Estimated by a model fitted to DFT

Task: estimate the ML-predicted r²SCAN+rVV10 result for Li(110) on Ta2O5(100) (B-type pentoxide structure) (remark: this method failed a lab check: a work of adhesion's change between two substrates).
Answer: work of separation 1.57 J m-2

Task: estimate the ML-predicted r²SCAN+rVV10 result for Pm-3m HfRu(100) on P-1 HfZrO4(110) [baddeleyite (110)] (remark: this method failed a lab check: work of separation).
Answer: work of separation 2.3 J m-2

Q: What does ML-predicted r²SCAN+rVV10 give for tetragonal Bi2O2Te(101) covered by triclinic HfZrO4(001) [baddeleyite (001)]?
A: The work of separation is 1.23 J m-2.

Task: estimate the ML-predicted r²SCAN+rVV10 result for Pm-3n Mo3Ge(111) on P6322 Ni3N(0001).
Answer: work of separation 4.39 J m-2

Task: estimate the ML-predicted r²SCAN+rVV10 result for cubic ScAl3(111) covered by tetragonal Sr2Nb5O9(001).
Answer: work of separation 1.37 J m-2

Q: What does ML-predicted r²SCAN+rVV10 give for cubic ScB12(110) covered by cubic ZrB12(110)?
A: The work of separation is 6.21 J m-2.

Task: estimate the ML-predicted r²SCAN+rVV10 result for Ca(001) on top of Y-terminated aluminium diboride-type YB2(0001) (remark: this method has passed no lab check, and failed one on pairs that react).
Answer: work of separation 1.27 J m-2

Task: estimate the ML-predicted r²SCAN+rVV10 result for trigonal SrSb2O6(11-20) covered by hexagonal Ti2GaC(0001) (remark: this method failed a lab check: work of separation).
Answer: work of separation 5.2 J m-2

Q: What does ML-predicted r²SCAN+rVV10 give for rhombohedral KSmS2(0001) covered by hexagonal Ti5Si3(10-11) (remark: this method failed a lab check: work of separation)?
A: The work of separation is 0.77 J m-2.

Q: What does ML-predicted r²SCAN+rVV10 give for orthorhombic AlTaO4(010) covered by cubic MgAu(100) (remark: this method failed a lab check: work of separation)?
A: The work of separation is 1.68 J m-2.

Task: estimate the ML-predicted r²SCAN+rVV10 result for rhombohedral RbHoS2(11-20) covered by hexagonal MoC(10-10) (remark: this method failed a lab check: work of separation).
Answer: work of separation 0.93 J m-2

Q: What does ML-predicted r²SCAN+rVV10 give for hexagonal GaN(0001)A covered by fluorite-type NiSi2(111) (remark: this method failed a lab check: work of separation)?
A: The work of separation is 3.57 J m-2.

Q: What does ML-predicted r²SCAN+rVV10 give for rhombohedral KSmS2(0001) covered by anti-ThCr2Si2-type La2BiO2(101) (remark: this method failed a lab check: work of separation)?
A: The work of separation is 0.68 J m-2.

Task: estimate the ML-predicted r²SCAN+rVV10 result for Cr(110) on top of FeB-type TiSi(110) (remark: this method has passed no lab check, and failed one on pairs that react).
Answer: work of separation 3.57 J m-2

Task: estimate the ML-predicted r²SCAN+rVV10 result for D022 NbGa3(112) covered by rhombohedral Bi3Se4(0001).
Answer: work of separation 1.23 J m-2

Task: estimate the ML-predicted r²SCAN+rVV10 result for Fddd TiGe2(111) on P4/mmm MnIr(112).
Answer: work of separation 3.32 J m-2